Machine-learning estimates, not calculations

Calculations on the I_Si-V_Si pair, q = -1 in SiC (4H) with surrogate r2SCAN yield an energy barrier for diffusion (excluding formation) of 4.36 eV.